Machine-learning estimates, not calculations

* Nb₂B₃(010)/Ta₂N(10-10) interface: ML-r2SCAN+rVV10 work of separation 3.99 J/m²
* DyH₂(111)/TiSi₂(001) (Fddd) interface: ML-r2SCAN+rVV10 work of separation 2.14 J/m²
* TiIr₃(110)/LaRh₂(110) interface: ML-r2SCAN+rVV10 work of separation 4.87 J/m²
* PdSb₂(100)/BaSnO₃(100) interface: ML-r2SCAN+rVV10 (remark: this method failed a lab check: work of separation) work of separation 0.9 J/m²
* Be(0001) coating on VC(110) (rock salt type): ML-r2SCAN+rVV10 (remark: this method has passed no lab check, and failed one on pairs that react) work of separation 4.22 J/m²
* Ca₃PN(100)/SrCaGe(100) interface: ML-r2SCAN+rVV10 work of separation 1.32 J/m²
* Cmcm ZrSi2(021) on R-3m KLaS2(0001): ML-r2SCAN+rVV10 (remark: this method failed a lab check: work of separation) work of separation 0.34 J/m²
* Pnma CaTiO3(010) on Fd-3m C(100): ML-r2SCAN+rVV10 work of separation 3.15 J/m²